crystal; symmetry; system; method; remark; result
a-Hf0.8In0.2O1.9/3C-SiC; -; -; ML-r2SCAN with hybrid band edges; "a learned potential made the glass; this method failed a lab check"; conduction-edge offset (Hf0.8In0.2O1.9 minus 3C-SiC) 1.5 eV
(100)-oriented AgNb2PSe10 surface; C2/c; from the bulk band edges; ML-HSE06; -; IP 5.4 eV
CeNi3Zn2; P6/mmm; (20-21) surface; ML-RPBE; -; energy of sulfur adsorption with the revised Perdew–Burke–Ernzerhof (RPBE) functional -2.5 eV
tetragonal Cu2CdGeSe4(001) on top of cubic RbI(100); -; -; ML-r2SCAN+rVV10 with HSE06 band edges; -; valence band offset E_v(Cu2CdGeSe4) − E_v(RbI) 1.4 eV
(010)-oriented InAl2P3 surface; Imm2; from the bulk band edges; ML-HSE06; -; IP 6.0 eV
hexagonal Mg(0001)/anti-Ruddlesden–Popper Ca4Bi2O(001) interface; -; -; ML-r2SCAN+rVV10 with HSE06 band edges; this method failed a lab check; n-type barrier height 0.5 eV
Sr2La2CoTe2O12; I4/mmm; at 300 K; ML-r2SCAN+U; -; phonon thermal conductivity of the isotopically pure crystal 2.8 W/(m K)
Bi(0001) on Sr-ended SrZrO3(010) (orthorhombic perovskite structure); -; -; ML-r2SCAN+rVV10 with HSE06 band edges; -; n-type barrier height 3.0 eV
(130)-oriented YNiHf2N4 surface; Cmcm; -; ML-RPBE; -; energy of hydrogen adsorption with the revised Perdew–Burke–Ernzerhof (RPBE) functional -0.5 eV
Sc3RhS6; R-3; -; ML-r2SCAN; -; E_f -1.7 eV atom⁻¹
LaAlB; Cmcm; -; ML-r2SCAN; -; electron-phonon resistivity at 300 K 37 uOhm cm
gallium monotelluride; P-6m2; -; ML-HSE06; -; ε_inf 8
Fm-3m RbF(100) on P21/c As2S3(010); -; -; ML-r2SCAN+rVV10 with HSE06 band edges; -; valence band offset E_v(RbF) − E_v(As2S3) -1.6 eV
Sr2Ti12NiSb3Ru3Rh4; P1; -; ML-r2SCAN; -; unscreened plasma frequency 1.7 eV
Ni2Bi3Sb; P21; (100) surface; ML-r2SCAN; -; E_vac − E_F 4.3 eV
Cs5Nb2S4Cl9; Immm; oxygen substituting for chlorine; ML-r2SCAN+rVV10 with HSE06 band edges; further charges may be stable; E(−/0) - E_VBM 1.2 eV
CuPtO2; I4122; -; ML-r2SCAN+U; without LO-TO splitting; highest optical phonon frequency at Γ 661 cm⁻¹
InAlP (In content 62.5%)/GaP heterostructure, strained to GaAs (001); -; -; ML-HSE06+SOC; this method failed a lab check; valence band offset E_v(In0.625Al0.375P) − E_v(GaP) -0.3 eV
amorphous La55Mg38Si7 oxide; -; -; ML-r2SCAN; a learned potential made the glass; energy of formation per atom -3.2 eV atom⁻¹
Ru(0001) in contact with rock salt-structured ZrC(001); -; -; ML-r2SCAN+rVV10; this method failed a lab check; interfacial work of separation 3.4 J m⁻²
Cs9ScV2Cl21; P21/c; -; ML-r2SCAN+U+rVV10; -; effective hole mass 9 m_0
Zn2Sb4PdPtO14; R-3m; -; ML-r2SCAN; -; estimated band gap 0.5 eV
ScGa2–AlN(000-1) interface; -; -; ML-r2SCAN; -; γ_int 1.7 J m⁻²
(102)-oriented Cu12Ga3Si surface; P4/mmm; -; ML-r2SCAN; -; E_vac − E_F 4.7 eV
LaTe–GaN(10-10) interface; -; -; ML-r2SCAN; -; γ_int 0.8 J m⁻²
C24H18BrCo2CsO8; P-1; -; ML-r2SCAN+rVV10; -; effective mass of electrons 17 m_0
amorphous Te60Sb18As17Ge5; -; -; ML-r2SCAN with HSE06's shift; "a learned potential made the glass; this method failed a lab check"; estimated band gap energy by the Tauc method 0.6 eV
La2RuAu; Amm2; -; ML-r2SCAN; -; estimated band gap 0.0 eV
InCo24Ge8B3; Fmm2; -; ML-r2SCAN+rVV10; -; E_f -0.1 eV atom⁻¹
orthorhombic FeSe2(101) on top of half-Heusler TmNiSb(100), lattice match 2; -; -; ML-r2SCAN+rVV10 with HSE06 band edges; 4f levels left out; valence band offset E_v(FeSe2) − E_v(TmNiSb) -0.6 eV
NbGe2 on Ga2AsSb(001); -; -; ML-r2SCAN; -; γ_int 1.1 J m⁻²
(100)-oriented scandium surface; Pm-3n; -; ML-RPBE; -; energy of chlorine adsorption with the revised Perdew–Burke–Ernzerhof (RPBE) functional -3.0 eV